These calculated values have been blurred a little, so none is exact

With approximate DFT-HSE06, we obtain for a vacancy of O next to a vacancy of Zr in monoclinic ZrO2 (P21/c) (remark: the host may rearrange around v_O–v_Zr(0)) a transition level (0/2−) above E_v of 1.45 eV.
With approximate DFT-HSE06, we obtain for C on O's site next to W on Hf's site in monoclinic HfO2 (P21/c) (remark: the host may rearrange around C_O–W_Hf(+8); C_O–W_Hf(+8) may not be converged; the host may rearrange around C_O–W_Hf(+7); C_O–W_Hf(+7) may not be converged; C_O–W_Hf can rearrange into a lower defect) a transition level (8+/7+) above E_v of 0.97 eV.
With approximate DFT-HSE06, we obtain for a complex of a substitutional magnesium impurity at the scandium site and a substitutional zirconium impurity at the scandium site in C-type Sc2O3 a pair binding energy for E_F at the CBM (positive means attraction) of 0.08 eV.
With approximate DFT-HSE06, we obtain for Al on Si's site next to F on C's site in 4H-SiC (P63mc) a pair binding energy for Al_{Si}¹⁻ + F_{C}¹⁺ ⇌ (Al_{Si}-F_{C})⁰ (positive means attraction) of 1.33 eV.